Machine-learning estimates, not calculations

estimated r2SCAN+rVV10 gives hexagonal potassium arsenide (0001) grown on cubic magnesium ditelluride (100) a work of separation of 0.65 J/m².
estimated r2SCAN+rVV10 gives cubic TaIr3(110) grown on monoclinic niobium diarsenide (001) a work of separation of 4.22 J/m².
estimated r2SCAN+rVV10 predicts that P-3m1 SnSe2(0001) on I41/a CaWO4(101) has a work of separation of 0.33 J/m².
estimated r2SCAN+rVV10 predicts that P63/mmc Zr2InN(0001) on Fm-3m PtIn2(110) has a work of separation of 3.32 J/m².
estimated r2SCAN+rVV10 predicts that Ir(001) on Ti2N(110) (anti-rutile structure) (remark: this method has passed no lab check, and failed one on pairs that react) has a work of separation of 5.18 J/m².
estimated r2SCAN+rVV10 predicts that tetragonal Cu2ZnGeTe4(001) grown on cubic germanium(100) has a work of separation of 1.1 J/m².
estimated r2SCAN+rVV10 gives tetragonal dihafnium silicide (001) grown on tetragonal V3S(100) a work of separation of 3.95 J/m².
estimated r2SCAN+rVV10 gives La(001) on LaAlO3(10−10) (rhombohedral perovskite structure) (remark: this method failed a lab check: a work of adhesion's change between two substrates) a work of separation of 1.31 J/m².
estimated r2SCAN+rVV10 predicts that hexagonal strontium(0001) grown on orthorhombic platinum monogermanide (001) has a work of separation of 2.11 J/m².
estimated r2SCAN+rVV10 gives cubic strontium titanate (110) grown on cubic gallium antimonide (110) a work of separation of 0.47 J/m².
estimated r2SCAN+rVV10 predicts that tetragonal CoPt(100) grown on orthorhombic LaRh(111) has a work of separation of 3.47 J/m².
estimated r2SCAN+rVV10 predicts that P-6m2 TaN(11-20) on P2/c ZnWO4(010) (remark: this method failed a lab check: work of separation) has a work of separation of 2.38 J/m².
estimated r2SCAN+rVV10 predicts that the calcium(001)/zirconia(−111) (baddeleyite structure) interface (remark: this method failed a lab check: a work of adhesion's change between two substrates) has a work of separation of 1.31 J/m².
estimated r2SCAN+rVV10 predicts that hexagonal boron nitride (0001) grown on trigonal thulium oxysulfide (0001) has a work of separation of 0.46 J/m².
estimated r2SCAN+rVV10 predicts that orthorhombic tungsten ditelluride (001) grown on cubic platinum diarsenide (110) (remark: this method failed a lab check: work of separation) has a work of separation of 0.49 J/m².
estimated r2SCAN+rVV10 predicts that the lead(111)/tungsten monoboride (110) (α-MoB structure) interface (remark: this method has passed no lab check, and failed one on pairs that react) has a work of separation of 1.53 J/m².
estimated r2SCAN+rVV10 gives hexagonal chromium antimonide (10-10) grown on cubic FeCo(110) a work of separation of 3.34 J/m².
estimated r2SCAN+rVV10 predicts that cubic ruthenium aluminide (111) grown on trigonal CaMg2Sb2(10-11) (remark: this method failed a lab check: work of separation) has a work of separation of 2.44 J/m².
estimated r2SCAN+rVV10 predicts that cubic lanthanum dihydride (110) grown on tetragonal zinc cyanamide (110) (remark: this method failed a lab check: work of separation) has a work of separation of 1.2 J/m².
estimated r2SCAN+rVV10 predicts that orthorhombic Pt3Ge2(101) grown on cubic niobium-germanium(100) has a work of separation of 4.02 J/m².
estimated r2SCAN+rVV10 gives the titanium(0001)/dimolybdenum nitride (101) (anti-anatase structure) interface (remark: this method has passed no lab check, and failed one on pairs that react) a work of separation of 5.63 J/m².
estimated r2SCAN+rVV10 predicts that Fm-3m Rh(100) on Cc Cu2SiSe3(010) (remark: this method failed a lab check: work of separation) has a work of separation of 3.05 J/m².
estimated r2SCAN+rVV10 gives cubic PtIn2(111) grown on tetragonal barium molybdate (001) (remark: this method failed a lab check: work of separation) a work of separation of 0.6 J/m².
estimated r2SCAN+rVV10 predicts that hexagonal indium nitride (0001)A grown on hexagonal aluminum nitride (0001)B has a work of separation of 3.27 J/m².
estimated r2SCAN+rVV10 gives the yttrium(0001)/Mo-terminated trimolybdenum silicide (110) (A15 structure) interface (remark: this method has passed no lab check, and failed one on pairs that react) a work of separation of 3.48 J/m².
estimated r2SCAN+rVV10 gives hexagonal niobium disilicide (10-11) grown on trigonal platinum ditelluride (0001) a work of separation of 1.2 J/m².
estimated r2SCAN+rVV10 predicts that hexagonal Zr5Si3(10-10) grown on hexagonal rhodium monotelluride (10-10) has a work of separation of 2.8 J/m².
estimated r2SCAN+rVV10 gives cubic thallium bromide (110) grown on tetragonal magnesium bismuthate (110) a work of separation of 0.78 J/m².
estimated r2SCAN+rVV10 predicts that cubic copper(110) grown on monoclinic niobium ditelluride (10-1) has a work of separation of 1.05 J/m².
estimated r2SCAN+rVV10 predicts that hexagonal chromium aluminum carbide (0001) grown on cubic zinc rhodium oxide (100) (remark: this method failed a lab check: work of separation) has a work of separation of 4.62 J/m².
estimated r2SCAN+rVV10 gives hexagonal dihafnium sulfide (0001) grown on cubic niobium(111) a work of separation of 3.71 J/m².
estimated r2SCAN+rVV10 predicts that cubic TbNiSb(110) grown on rhombohedral calcium cyanamide (01-12) has a work of separation of 0.88 J/m².